Rough figures, taken from calculations and perturbed at random

Hf on Ga's site next to a vacancy of O in β-Ga2O3 (C2/m) was studied in approximate HSE06 (remark: Hf_Ga–v_O(+3) has rearranged away from the named sites), where its pairing energy (energy cost of separating the pair) for Hf$_{\mathrm{Ga}}^{+1}$ + V$_{\mathrm{O}}^{+2}$ → (Hf$_{\mathrm{Ga}}$–V$_{\mathrm{O}}$)$^{+3}$ equals -0.81 eV.

A calcium atom occupying a gallium lattice site next to an interstitial hydrogen atom (Ca$_{\mathrm{Ga}}$–H$_{\mathrm{i}}$) in gallium(III) nitride was studied in approximate HSE06, where its pairing energy (energy cost of separating the pair) for Fermi energy at the conduction band edge equals 1.14 eV.

Within approximate HSE06, Al on Hf's site next to N on O's site in HfZrO4 (Pc) (an ordered alloy) is found to have a pairing energy (energy cost of separating the pair) for Al$_{\mathrm{Hf}}^{-1}$ + N$_{\mathrm{O}}^{+4}$ → (Al$_{\mathrm{Hf}}$–N$_{\mathrm{O}}$)$^{+3}$ of 3.12 eV.

An indium atom occupying a hafnium lattice site next to a scandium atom occupying a hafnium lattice site (InHf–ScHf) in monoclinic hafnia (P2$_{1}$/c, No. 14) was studied in approximate HSE06, where its pairing energy (energy cost of separating the pair) for In$_{\mathrm{Hf}}^{0}$ + Sc$_{\mathrm{Hf}}^{-1}$ → (In$_{\mathrm{Hf}}$–Sc$_{\mathrm{Hf}}$)$^{-1}$ equals 0.26 eV.

Within approximate HSE06, a substitutional boron dopant next to a substitutional phosphorus dopant (BC–PC) in carbon (Fd$\bar{3}$m, No. 227) is found to have a pairing energy (energy cost of separating the pair) for neutral pair from neutral constituents of 5.98 eV.

Antisite carbon on the silicon sublattice next to antisite carbon on the silicon sublattice (CSi–CSi) in 4H-silicon carbide was studied in approximate HSE06, where its pairing energy (energy cost of separating the pair) for neutral pair from neutral constituents equals -0.04 eV.

Within approximate HSE06, an aluminum atom occupying a silicon lattice site next to an interstitial lithium atom (Al$_{\mathrm{Si}}$–Li$_{\mathrm{i}}$) in low quartz (silicon dioxide) is found to have a pairing energy (energy cost of separating the pair) for Al$_{\mathrm{Si}}^{-1}$ + Li$_{\mathrm{i}}^{+1}$ → (Al$_{\mathrm{Si}}$–Li$_{\mathrm{i}}$)$^{0}$ of 1.27 eV.

A lithium atom occupying an aluminum lattice site next to a silicon atom occupying an aluminum lattice site (LiAl–SiAl) in aluminum nitride was studied in approximate HSE06, where its pairing energy (energy cost of separating the pair) for Li$_{\mathrm{Al}}^{-1}$ + Si$_{\mathrm{Al}}^{+1}$ → (Li$_{\mathrm{Al}}$–Si$_{\mathrm{Al}}$)$^{0}$ equals 0.74 eV.

Within approximate HSE06, O on P's site next to a vacancy of P in zinc-blende InP (F-43m) (remark: the host may rearrange around O_P–v_P(+2)) is found to have a pairing energy (energy cost of separating the pair) for O$_{\mathrm{P}}^{+1}$ + V$_{\mathrm{P}}^{+1}$ → (O$_{\mathrm{P}}$–V$_{\mathrm{P}}$)$^{+2}$ of -0.05 eV.

Within approximate HSE06, Mg on Zn's site next to a vacancy of Zn in InGaZnO4 (P2/m) (an ordered alloy) is found to have a pairing energy (energy cost of separating the pair) for Mg$_{\mathrm{Zn}}^{0}$ + V$_{\mathrm{Zn}}^{-2}$ → (Mg$_{\mathrm{Zn}}$–V$_{\mathrm{Zn}}$)$^{-2}$ of -0.05 eV.

Within approximate HSE06, an aluminum atom occupying a boron lattice site next to a nitrogen monovacancy (AlB–VN) in h-boron nitride is found to have a pairing energy (energy cost of separating the pair) for Al$_{\mathrm{B}}^{0}$ + V$_{\mathrm{N}}^{+1}$ → (Al$_{\mathrm{B}}$–V$_{\mathrm{N}}$)$^{+1}$ of 2.47 eV.

Within approximate HSE06, B on Si's site next to O on N's site in β-Si3N4 (P63/m) is found to have a pairing energy (energy cost of separating the pair) for Fermi energy at the valence band edge of 1.08 eV.

As on Ga's site next to S on As's site in zinc-blende GaAs (F-43m) was studied in approximate HSE06, where its pairing energy (energy cost of separating the pair) for Fermi energy at mid-gap equals 0.45 eV.

B on Be's site next to F on O's site in wurtzite BeO (P63mc) was studied in approximate HSE06 (remark: B_Be–F_O can rearrange into a lower defect), where its pairing energy (energy cost of separating the pair) for B$_{\mathrm{Be}}^{+1}$ + F$_{\mathrm{O}}^{+1}$ → (B$_{\mathrm{Be}}$–F$_{\mathrm{O}}$)$^{+2}$ equals -0.93 eV.

A hafnium atom occupying a zirconium lattice site next to a lanthanum atom occupying a zirconium lattice site (HfZr–LaZr) in monoclinic zirconium dioxide was studied in approximate HSE06, where its pairing energy (energy cost of separating the pair) for Hf$_{\mathrm{Zr}}^{0}$ + La$_{\mathrm{Zr}}^{-1}$ → (Hf$_{\mathrm{Zr}}$–La$_{\mathrm{Zr}}$)$^{-1}$ equals 0.24 eV.

An indium atom occupying a tin lattice site next to a nitrogen atom occupying an oxygen lattice site (InSn–NO) in rutile stannic oxide (P4$_{2}$/mnm, No. 136) was studied in approximate HSE06 (remark: N_O(+4) may not be converged; the host may rearrange around N_O(+4)), where its pairing energy (energy cost of separating the pair) for In$_{\mathrm{Sn}}^{-1}$ + N$_{\mathrm{O}}^{+4}$ → (In$_{\mathrm{Sn}}$–N$_{\mathrm{O}}$)$^{+3}$ equals 2.77 eV.

A substitutional aluminum dopant next to a substitutional gallium dopant (AlGe–GaGe) in germanium was studied in approximate HSE06 (remark: Al_Ge–Ga_Ge(0) may not be converged), where its pairing energy (energy cost of separating the pair) for Al$_{\mathrm{Ge}}^{-1}$ + Ga$_{\mathrm{Ge}}^{-1}$ + 2 h⁺ → (Al$_{\mathrm{Ge}}$–Ga$_{\mathrm{Ge}}$)$^{0}$ equals 0.07 eV.

A germanium atom occupying an aluminum lattice site next to a zinc atom occupying an aluminum lattice site (GeAl–ZnAl) in α-aluminum oxide was studied in approximate HSE06 (remark: some electrons of Ge_Al–Zn_Al(-4) may be the host's own; Ge_Al–Zn_Al(-4) may not be converged; some electrons of Ge_Al(-3) may be the host's own), where its pairing energy (energy cost of separating the pair) for Fermi energy at the conduction band edge equals -1.02 eV.

Within approximate HSE06, B on Si's site next to F on O's site in Si2N2O (Cmc21) (remark: B_Si–F_O(-2) is lower with its parts further apart; the host may rearrange around B_Si–F_O(-2)) is found to have a pairing energy (energy cost of separating the pair) for B$_{\mathrm{Si}}^{-1}$ + F$_{\mathrm{O}}^{-1}$ → (B$_{\mathrm{Si}}$–F$_{\mathrm{O}}$)$^{-2}$ of -1.53 eV.

Within approximate HSE06, a boron atom occupying a magnesium lattice site next to a titanium atom occupying a magnesium lattice site (BMg–TiMg) in magnesia (remark: B_Mg–Ti_Mg can rearrange into a lower defect) is found to have a pairing energy (energy cost of separating the pair) for B$_{\mathrm{Mg}}^{+1}$ + Ti$_{\mathrm{Mg}}^{0}$ → (B$_{\mathrm{Mg}}$–Ti$_{\mathrm{Mg}}$)$^{+1}$ of 0.37 eV.

Within approximate HSE06, an interstitial hydrogen atom next to an interstitial hydrogen atom (H$_{\mathrm{i}}$–H$_{\mathrm{i}}$) in tungstenite (tungsten disulphide) (P6$_{3}$/mmc, No. 194) is found to have a pairing energy (energy cost of separating the pair) for neutral pair from neutral constituents of 3.18 eV.

F on O's site next to N on O's site in rutile GeO2 (P42/mnm) was studied in approximate HSE06, where its pairing energy (energy cost of separating the pair) for F$_{\mathrm{O}}^{+1}$ + N$_{\mathrm{O}}^{-1}$ → (F$_{\mathrm{O}}$–N$_{\mathrm{O}}$)$^{0}$ equals 0.54 eV.

Mg on Al's site next to Sr on La's site in rhombohedral LaAlO3 (R-3c) was studied in approximate HSE06 (remark: the host may rearrange around Mg_Al–Sr_La(+2)), where its pairing energy (energy cost of separating the pair) for Mg$_{\mathrm{Al}}^{+2}$ + Sr$_{\mathrm{La}}^{0}$ → (Mg$_{\mathrm{Al}}$–Sr$_{\mathrm{La}}$)$^{+2}$ equals 0.15 eV.

P on S's site next to Ti on Mo's site in 2H-MoS2 (P63/mmc) was studied in approximate HSE06, where its pairing energy (energy cost of separating the pair) for neutral pair from neutral constituents equals -0.3 eV.